Machine-learning estimates, not calculations

crystal  space group  case  functional  remark  result
monoclinic HfO2  -  extra, interstitial Be atom beside a C atom occupying an O site  surrogate HSE06  -  binding energy of the complex formed via C_O(+6) + Be_i(+2) → C_O–Be_i(+8) -2.15 eV
beta-Si3N4  P63/m  1NN complex of a single N vacancy with the Y-on-Si substitution  surrogate HSE06  -  energy lowering upon pairing, Y_Si(-1) + v_N(-2) → Y_Si–v_N(-3) 0.63 eV
zinc-blende GaAs  -  Mo_Ga substitutional defect and substitutional La on the Ga site on neighbouring sites  estimated HSE06  shallow levels aren't counted  transition level above valence band (0/-1) 1.18 eV
β-Ga2O3  -  1NN complex of Nb on the Ga sublattice with an extra Ga atom between lattice sites  ML-HSE06  -  neutral complex dissociation energy 0.68 eV